Estimated by a model fitted to DFT

At the ML-predicted r²SCAN+rVV10 level, cubic CoSi$_{2}$ (110) covered by fcc Au (111) shows a work of separation of 2.58 J/m².
According to ML-predicted r²SCAN+rVV10, orthorhombic NbB (010) covered by δ-Ni$_{2}$Si (101) has a work of separation of 4.74 J/m².
According to ML-predicted r²SCAN+rVV10, P-62m Pt2Ge(10-11) on P-3m1 SiTe2(0001) has a work of separation of 1.53 J/m².
At the ML-predicted r²SCAN+rVV10 level, cubic FeRh (100) covered by cubic VN (100) shows a work of separation of 4.9 J/m².
According to ML-predicted r²SCAN+rVV10, cubic BaO (100) covered by pyrite-type PdAs$_{2}$ (100) (remark: this method failed a lab check: work of separation) has a work of separation of 0.64 J/m².
At the ML-predicted r²SCAN+rVV10 level, cubic Rb$_{2}$O (110) covered by cubic MgTe$_{2}$ (110) shows a work of separation of 1.32 J/m².
According to ML-predicted r²SCAN+rVV10, trigonal Ag$_{2}$F (01$\bar{1}$1) covered by orthorhombic ZrSi (001) has a work of separation of 2.3 J/m².
At the ML-predicted r²SCAN+rVV10 level, Fm-3m CeO2(110) on P42/mnm SnO2(110) shows a work of separation of 1.31 J/m².
According to ML-predicted r²SCAN+rVV10, tetragonal Ca$_{4}$As$_{2}$O (001) covered by hexagonal Nb$_{2}$GaC (0001) (remark: this method failed a lab check: work of separation) has a work of separation of 1.58 J/m².
At the ML-predicted r²SCAN+rVV10 level, Fm-3m TaN(100) on Pnnm RuAs2(101) (remark: this method failed a lab check: work of separation) shows a work of separation of 2.7 J/m².
At the ML-predicted r²SCAN+rVV10 level, hexagonal Re (10$\bar{1}$1) covered by tetragonal Hf$_{5}$Te$_{4}$ (100) shows a work of separation of 2.54 J/m².
According to ML-predicted r²SCAN+rVV10, cubic In$_{2}$O$_{3}$ (110) covered by orthorhombic TiSi (110) (remark: this method failed a lab check: work of separation) has a work of separation of 2.25 J/m².
According to ML-predicted r²SCAN+rVV10, Fm-3m ZrC(100) on I-42d MgSiAs2(110) (remark: this method failed a lab check: work of separation) has a work of separation of 1.53 J/m².
According to ML-predicted r²SCAN+rVV10, orthorhombic TiSi (001) covered by TiSi$_{2}$ (010) (Fddd) has a work of separation of 2.58 J/m².
At the ML-predicted r²SCAN+rVV10 level, tetragonal LaOCl (001) covered by bcc V (110) (remark: this method failed a lab check: work of separation) shows a work of separation of 0.88 J/m².
According to ML-predicted r²SCAN+rVV10, hexagonal Li$_{3}$P (10$\bar{1}$0) covered by rutile IrO$_{2}$ (110) (remark: this method failed a lab check: work of separation) has a work of separation of 1.95 J/m².
According to ML-predicted r²SCAN+rVV10, orthorhombic BeSiN$_{2}$ (010) covered by cubic Li$_{3}$Sb (110) has a work of separation of 1.28 J/m².
At the ML-predicted r²SCAN+rVV10 level, Pmmn Cu3Sn(001) on P63/mmc Tm(10-10) shows a work of separation of 2.9 J/m².
According to ML-predicted r²SCAN+rVV10, monoclinic Hf$_{2}$Te (100) covered by fcc Pb (100) has a work of separation of 1.24 J/m².
According to ML-predicted r²SCAN+rVV10, F-43m AlAs(110) on Fm-3m Rb2O(111) has a work of separation of 0.38 J/m².
At the ML-predicted r²SCAN+rVV10 level, cubic LaSe (100) covered by hexagonal Nb$_{2}$GaC (0001) shows a work of separation of 1.99 J/m².
At the ML-predicted r²SCAN+rVV10 level, cubic Yb (110) covered by α-Ti$_{3}$AlC$_{2}$ (0001) shows a work of separation of 2.07 J/m².
According to ML-predicted r²SCAN+rVV10, Pnma Ni2Si(001) on Imma BaAg2(011) has a work of separation of 2.11 J/m².
According to ML-predicted r²SCAN+rVV10, AgMg(110) on B-ended MgB2(10−14) (aluminium diboride structure) (remark: this method has passed no lab check, and failed one on pairs that react) has a work of separation of 1.75 J/m².
According to ML-predicted r²SCAN+rVV10, P63/mcm Zr5Al3C(10-10) on P-3m1 Co2AlSi2(11-20) has a work of separation of 3.49 J/m².
According to ML-predicted r²SCAN+rVV10, orthorhombic BaTiO$_{3}$ (100) covered by monoclinic Cu$_{2}$GeSe$_{3}$ (010) has a work of separation of 0.58 J/m².
At the ML-predicted r²SCAN+rVV10 level, kagome CoSn (0001) covered by D8m V$_{5}$Si$_{3}$ (110) shows a work of separation of 4.72 J/m².
At the ML-predicted r²SCAN+rVV10 level, rock-salt TbAs (100) covered by hexagonal TaS$_{2}$ (0001) shows a work of separation of 1.01 J/m².
At the ML-predicted r²SCAN+rVV10 level, orthorhombic CsCuO (110) covered by rhombohedral HgIn (10$\bar{1}$4) (remark: this method failed a lab check: work of separation) shows a work of separation of 0.46 J/m².
At the ML-predicted r²SCAN+rVV10 level, cubic CdTe (110) covered by trigonal Sc$_{2}$C (10$\bar{1}$0) (remark: this method failed a lab check: work of separation) shows a work of separation of 1.66 J/m².
At the ML-predicted r²SCAN+rVV10 level, kagome CoSn (10$\bar{1}$0) covered by hexagonal Ta$_{4}$AlC$_{3}$ (0001) shows a work of separation of 4.28 J/m².
According to ML-predicted r²SCAN+rVV10, Fm-3m Au(111) on Pa-3 PdAs2(100) has a work of separation of 1.74 J/m².